Estimated by a model fitted to DFT

Q: What does surrogate HSE06 give for the Lu_Hf substitutional defect paired with C on the Hf sublattice at nearest-neighbour distance in monoclinic HfO2 (remark: shallow levels aren't counted)?
A: The E(-1/-3) − E_VBM is 4.43 eV.

Task: estimate the estimated HSE06 result for Co substituting for C next to interstitial K in 4H-SiC (space group P63mc) (remark: shallow levels aren't counted).
Answer: transition level above valence band (+1/0) 1.37 eV